# Neural-network predictions for real and hypothetical materials (not first-principles results)

Formula  Space group  Case  Theory  Remark  Result
(01-12)-oriented As2P2TiZr3 surface  No. 156  -  ML-DFT-r2SCAN  -  work function φ 3.98 eV
(11-20)-oriented Ca3GeTe4 surface  No. 166  -  ML-DFT-r2SCAN  -  surface energy per unit area 0.41 J/m²
NiSb2O6 (nickel(II) antimonate)  No. 60  -  ML-r2SCAN+rVV10  -  bulk modulus K 186 GPa
LiMgBrCl2  P21/m  -  ML-DFT-HSE06  -  ε_inf 2.88
Ba3SrTe4  No. 13  -  ML-r2SCAN+rVV10  -  electron effective mass m* 0.38 m0
melt-quenched amorphous HfO2-Nb2O5 (molar ratio 95.3:4.7)  -  -  ML-r2SCAN+rVV10  a learned potential made the glass  ΔE_form -3.65 eV/atom
Rh(111) on LiGaO2(100) (β-NaFeO2 structure)  -  -  ML-r2SCAN+rVV10  this method failed a lab check  interface separation energy 2.05 J/m²
melt-quenched amorphous As56Ge25Te19  -  -  ML-r2SCAN+rVV10  a learned potential made the glass  elastic modulus (E) 32.0 GPa
monolayer PdSe2 on CoSi2(111)  -  -  ML-r2SCAN+rVV10 with HSE06 band edges  this method failed a lab check  φ_Bn 1.02 eV
IrPdZr2  No. 38  -  ML-r2SCANh  -  estimated bandgap energy 0.00 eV
Fm-3m dysprosium dihydride (111)/R-3 MgPSe3(0001) interface  -  -  ML-r2SCAN+rVV10  this method failed a lab check  work of separation per unit area 1.16 J/m²
hafnium carbide/c-BN(001) interface  -  -  ML-r2SCAN with HSE06 band edges  this method failed a lab check  φ_Bn 2.93 eV
Pm-3m potassium zinc fluoride (100)/F-43m gallium arsenide (110) interface  -  -  ML-r2SCAN+rVV10  this method failed a lab check  work of separation per unit area 0.57 J/m²
R-3 In6WO12(0001) on Pnma ScAlO3(110)  -  -  ML-r2SCAN+rVV10 with HSE06 band edges  -  VBO (In6WO12 relative to ScAlO3) -0.25 eV
O8ScSr4Ta  No. 65  pair of Sc_Ta and Ta_Sc antisite defects, charge: 0  ML-DFT-r2SCAN  -  E_f (close antisite pair) 0.66 eV
AlGaSc4  No. 15  -  ML-DFT-r2SCAN  -  enthalpy of formation -0.37 eV/atom
(221)-oriented MgO7V3 surface  No. 8  -  ML-r2SCAN+U  -  surface energy per unit area 0.75 J/m²
melt-quenched amorphous B46H28Al26 (ρ = 2.052 g/cm³)  -  -  ML-r2SCAN+rVV10  a learned potential made the glass  elastic modulus (E) 143 GPa
(20-1)-oriented NiOs8Re8Y3Zr4 surface  No. 12  -  ML-RPBE  -  RPBE-calculated sulfur adsorption energy ΔE_S* -2.86 eV
FeGa5Ti  No. 123  -  ML-DFT-r2SCAN  -  bare plasma frequency ω_pl 3.27 eV
(110)-oriented O3PaRb surface  No. 212  -  ML-r2SCAN+rVV10  -  ionization energy 5.36 eV
InBi on AlGaN2(000-1)  -  -  ML-r2SCAN with HSE06 band edges  this method failed a lab check  φ_Bn 2.76 eV
Cs3O4Ta  No. 62  -  ML-DFT-r2SCAN  -  electron effective mass m* 0.49 m0
Ca2NbO6Rh  No. 14  -  ML-DFT-r2SCAN  -  G 88 GPa
Sc in Mo at 800 K  -  -  ML-DFT-r2SCAN  -  free energy change per solute atom on segregation from the bulk to grain boundaries -0.48 eV
amorphous SiO2/HfO2 stack with an oxide layer whose cations are 75% niobium and 25% europium  -  -  ML-DFT-r2SCAN  a learned potential made the glass; this method failed a lab check; the HfO2 is largely crystalline  V_th shift -0.209 V
V4As3 on In2AsP(110)  -  -  ML-DFT-r2SCAN  -  interface energy E_int 1.06 J/m²
CuPd4Sb  No. 12  -  ML-DFT-r2SCAN  -  electron-phonon resistivity at 300 K 8.7 μΩ cm
B3Hf3OsW2  No. 38  -  ML-DFT-r2SCAN  -  G 174 GPa
barium monogermanide/gallium phosphide (100) interface  -  -  ML-r2SCAN with HSE06 band edges  this method failed a lab check  φ_Bn 1.06 eV
P6/mmm vanadium diboride (10-11)/Pbcm lead(II) oxide (100) interface  -  -  ML-r2SCAN+rVV10  this method failed a lab check  work of separation per unit area 0.56 J/m²
C12H10Na2N2O2  P21/c  -  ML-DFT-HSE06  -  estimated bandgap energy 3.82 eV